Estimated by a model fitted to DFT

[estimated HSE06] beta-Si3N4 (P63/m), Sc occupying one Si site directly beside the O_N substitutional defect (remark: shallow levels aren't counted): 0/-2 level, VBM-referenced = 4.72 eV
[ML-predicted HSE06] monoclinic HfO2, interstitial Li next to interstitial O (remark: shallow levels aren't counted): +2/+1 level relative to the VBM = 0.6 eV
[ML-HSE06] 3C-SiC, nearest-neighbour pair of the Be-on-Si substitution and one B atom in place of a host Si atom: binding energy (positive if they attract) (B_Si(0) + Be_Si(0) → B_Si–Be_Si(0)) = 0.63 eV
[ML-estimated HSE06] ZnTe, mobile interstitial Hf carrying total charge +1, zinc-blende: migration enthalpy = 1.3 eV
[estimated HSE06] α-quartz SiO2, one Be atom in an interstitial position next to P substituting for Si: binding energy of the +3 complex = -2.08 eV
[ML-estimated HSE06] diamond cubic Si (Fd-3m), Co at an interstitial site directly beside Au occupying one Si site: association energy for Au_Si(-1) + Co_i(0) → Au_Si–Co_i(-1) = 1.36 eV
[estimated HSE06] θ-Al2O3, B_Al-Co_i pair: binding energy (positive if they attract) (B_Al(0) + Co_i(+1) → B_Al–Co_i(+1)) = 0.62 eV
[ML-estimated HSE06] crystalline InGaZnO4, with Ga and Zn ordered in rows, substitutional lanthanum on the gallium sublattice paired with substitutional magnesium on the gallium sublattice (remark: shallow levels aren't counted): ε(+1/0) above the valence band maximum = 0.39 eV
[ML-estimated HSE06] zircon, ZrSiO4, O vacancy immediately neighbouring Hf substituting for Zr (remark: shallow levels aren't counted): transition level above valence band (+2/0) = 3.44 eV
[ML-predicted HSE06] monoclinic ZrO2 (P21/c), first-neighbour pair formed by a single B atom replacing Zr and N on the O sublattice (remark: shallow levels aren't counted): +3/+2 ionization level above the VBM = 1.71 eV
[ML-HSE06] wurtzite GaN, substitutional Sc on the Ga sublattice paired with Ta in place of one Ga atom: pair binding energy for a Fermi level at the conduction band's bottom = 0.28 eV
[ML-estimated HSE06] zinc-blende SiGe (F-43m), 1NN complex of the Co_i defect with Al at a site normally held by Ge, an ordered alloy: pair binding energy for a Fermi level at the conduction band's bottom = 0.5 eV
[ML-estimated HSE06] Hf0.5Zr0.5O2 in hafnia's polar orthorhombic form, with Hf and Zr in alternate (001) planes, nearest-neighbor pair of Ca replacing a Hf atom and an Al_Hf substitution (remark: shallow levels aren't counted): transition level above valence band (0/-1) = 1.05 eV
[surrogate HSE] bixbyite In2O3 (Ia-3, No. 206), substitutional Ti on the In site paired with interstitial vanadium: E_bind for Ti_In[+1] + vanadium_i[+2] -> (Ti_In-vanadium_i)[+3] (isolated defects minus complex) = -0.51 eV
[ML-HSE06] garnet Y3Al5O12, interstitial Sn atom in the 0 charge state: kinetic barrier to long-range diffusion = 0.7 eV
[estimated HSE06] HfSiO4 (I41/amd), Ba at a Si site paired with substitutional Y on the Si sublattice: binding energy (positive if they attract) (Ba_Si(-1) + Y_Si(-1) → Ba_Si–Y_Si(-2)) = 0.23 eV
[ML-estimated HSE06] rock-salt MgO, Na at an interstitial site with Hf on the Mg sublattice as its nearest neighbour (remark: shallow levels aren't counted): E(+3/+2) − E_VBM = 4.79 eV
[ML-predicted HSE06] tetragonal rutile SnO2, vacancy on the Sn sublattice and a single Mg atom replacing Sn on neighbouring sites (remark: shallow levels aren't counted): transition level above valence band (-2/-3) = 2.77 eV
[estimated HSE06] rutile TiO2 (P42/mnm), nearest-neighbour configuration of Zr on the Ti sublattice and F at an interstitial site: pair binding energy at total charge 0 = 0.03 eV
[estimated HSE06] wurtzite AlN (P63mc), sulfur substituting for nitrogen next to tin at an aluminum site: neutral complex dissociation energy = 2.07 eV
[ML-predicted HSE06] zinc-blende GaAs (F-43m), interstitial N next to an interstitial Na atom: equilibrium binding energy at the valence band's top = 0.08 eV
[estimated HSE06] bixbyite Y2O3, C_O-S_O pair: binding energy (positive if they attract) (Fermi level at the conduction band's bottom) = 0.24 eV
[estimated HSE06] 2H-WS2 (P63/mmc), Mg-on-W substitution next to the F_i defect (remark: shallow levels aren't counted): transition level above valence band (-3/-4) = 1.51 eV
[ML-HSE06] tetragonal GeO2, Sc_Ge-V_O complex: binding energy of the complex formed via Sc_Ge(-1) + v_O(0) → Sc_Ge–v_O(-1) = 0.43 eV